* AlGaTe3 [#157], temperature: 300 K: ML-r2SCAN+rVV10 lattice thermal conductivity without isotope scattering 5.3 W/(m·K)
* non-crystalline Ta2O5–P2O5–K2O (51 mol% Ta2O5, 34 mol% P2O5, 15 mol% K2O): ML-r2SCAN+rVV10 (remark: a learned potential made the glass) Young's modulus of elasticity 58 GPa
* Na(110)/Mo2C(101) interface: ML-r2SCAN+rVV10 (remark: this method failed a lab check) work of interfacial separation per unit area 1.43 J m⁻²
* SnTi4Se8 [#12]: ML-hybrid DFT (HSE06) predicted energy gap 0.00 eV
* non-crystalline Si0.67La0.2B0.13O0.82N0.67: ML-r2SCAN with HSE06's shift (remark: a learned potential made the glass; this method failed a lab check) predicted Tauc gap 4.78 eV
* CdPaI6 [R-3]: ML-hybrid DFT (HSE06) predicted energy gap 2.57 eV
* Y2Ni3Si5 [Ibam]: ML-DFT (r2SCAN) rigidity modulus 82 GPa
* non-crystalline TiO2-HfO2-ZrO2 (molar ratio 62:30:8): ML-DFT (r2SCAN) (remark: a learned potential made the glass) dielectric constant κ (static) 25.9